Learned estimates of DFT results for known or invented materials (not simulated directly):

Crystal & Symmetry & Method & Remark & Result \\
\hline
CaYRu$_{4}$ & F$\bar{4}$3m, #216 & ML-DFT (r2SCAN) & - & predicted band gap 0.0 eV \\
Al0.4375Ga0.5625As0.625P0.375/In0.375Ga0.625As0.5P0.5 on GaAs(001) & - & ML-HSE06 with spin–orbit coupling & this method failed a lab check & electron barrier from the first layer into the second -0.3 eV \\